According to ML-r2SCAN, IrCa2Si3 in #69 has a lowest bulk plasmon energy of 15.1 eV. At the ML-r2SCAN level, ScZrHfLaAs4 in #12 shows a lowest bulk plasmon energy of 16.7 eV. At the ML-r2SCAN level, Y2CuAs in Cmcm shows a lowest bulk plasmon energy of 14.3 eV. According to ML-r2SCAN, Au3Mn2 in #129 has a lowest bulk plasmon energy of 11.1 eV.